The ML-estimated band gap shown by Ag3S0.94O0.06Br is 1.03 eV.
It is known that CaAl1.4B0.6S4 has an ML-estimated band gap of 3.80 eV.